{"formula": "Cd4Te3S", "sg": "Pmm2, orthorhombic", "case": "Tm at the Cd position (Tm_Cd)", "xc": "ML-DFT-HSE06", "remark": "further charges may be stable; 4f levels left out", "transition level above valence band (+1/0) [eV]": 1.32}
{"formula": "V3Cu7Li2Te12", "sg": "Cmm2, orthorhombic", "case": "temperature: 300", "xc": "ML-r2SCAN+rVV10", "mean lattice thermal conductivity with one isotope of each element at 300 K by the Boltzmann equation in r2SCAN [W/(m K)]": 2.59}